At the ML-r2SCAN level, a Ho4S3(01-18) slab in R-3m, rhombohedral shows a workfunction of 2.57 eV. According to ML-HSE06, TaPd2Se4 in Fd-3m has an estimated E_g of 0.00 eV. According to ML-r2SCAN, the (Ni_Ti + Ti_Ni) defect complex in Ni2Ti in Fd-3m, cubic (charge: 0) has an energy cost of swapping two nearby atoms of 0.85 eV. According to ML-r2SCAN, the (001) surface of K7SrAl8O15N in P-1 (from the bulk band edges) has an ionization potential of 3.89 eV. At the ML-r2SCAN level, a VP4/AlGaN2(10-10) Schottky contact shows a specific interface energy γ_i of 1.80 J/m^2. According to ML-r²SCAN+rVV10, InP(110) on a SrCN2(01-12) substrate (remark: this method failed a lab check) has an interfacial work of separation of 0.79 J/m^2. According to ML-HSE06 + spin-orbit coupling, Al0.4375Ga0.5625As/GaAs0.8125Sb0.1875 on GaAs0.625Sb0.375(001) (remark: this method failed a lab check) has an E_v(Al0.4375Ga0.5625As) - E_v(GaAs0.8125Sb0.1875) of -0.37 eV. At the ML-r²SCAN+rVV10 level, melt-quenched amorphous B46C28H17N9 (ρ = 2.634 g/cm³) (remark: a learned potential made the glass) shows a Young's modulus (Y) of 412 GPa. At the ML-HSE06 level, an AlInP6Sr6(102) slab in I-4, tetragonal (from the bulk band edges) shows an ionization potential of 3.70 eV. At the ML-r²SCAN+rVV10 with HSE06 band edges level, a Fe(110) coating on BaSO4(001) (baryte type) shows an E_c − E_F at the interface of 3.59 eV. At the ML model of a dielectric-dependent hybrid + spin-orbit coupling level, β-Ga2O3/β-Al1.5Ga0.5O3 on a (−201) β-Ga2O3 substrate (remark: this method failed a lab check) shows an E_c(β-Al1.5Ga0.5O3) - E_c(β-Ga2O3) of 1.21 eV. At the ML-HSE06 + spin-orbit coupling level, Zn0.75Cd0.25S0.75Te0.25/In0.1875Al0.5Ga0.3125P on InP(001) (remark: this method failed a lab check) shows an E_v(Zn0.75Cd0.25S0.75Te0.25) - E_v(In0.1875Al0.5Ga0.3125P) of -0.19 eV. According to ML-r²SCAN+U, Li6O16PtV in P-1, triclinic has a bulk elastic modulus of 53 GPa. At the ML-r²SCAN+rVV10 level, AlSeSi in P63mc, hexagonal shows a shear modulus of 24.8 GPa. At the ML-r2SCAN level, a Nb3Ir/InAlAs2(110) Schottky contact shows a specific interface energy γ_i of 1.00 J/m^2. According to ML-r²SCAN+rVV10, Pt3Sn(111) on LiYF4(112) (scheelite structure) (remark: this method failed a lab check) has an interfacial work of separation of 0.46 J/m^2. At the ML-DD-RSH-CAM level, a vanadium-for-Gd substitution in tripod kagome Gd3Mg2O14Sb3 (remark: further charges may be stable) shows a donor level (1+/0) above E_v of 2.49 eV. According to ML-HSEsol, SSeZn2 in R-3m, rhombohedral has an estimated E_g of 1.23 eV. At the ML-r2SCAN level, a GeTeY(130) slab in Cmcm, orthorhombic shows an oxygen adsorption energy calculated with the r²SCAN functional of -1.03 eV. At the ML-r²SCAN+rVV10 level, melt-quenched amorphous Ag40Ge20S40 (remark: a learned potential made the glass) shows a Young's modulus (Y) of 41.5 GPa. According to ML-r²SCAN+rVV10 with HSE06 band edges, monolayer Sb2Te3 on HfN(100) (remark: this method failed a lab check) has an E_c − E_F at the interface of -0.41 eV. According to ML-r2SCAN, AsCr3Pt2S8 in I4mm, tetragonal has a bulk elastic modulus of 97 GPa. According to ML-r2SCAN, InO3Ru in Pm-3m, cubic has a shear modulus of 75 GPa. At the ML-r²SCAN+rVV10 with HSE06 band edges level, monolayer PtTe2 on Sn(101) (remark: this method failed a lab check) shows an E_c − E_F at the interface of 0.70 eV.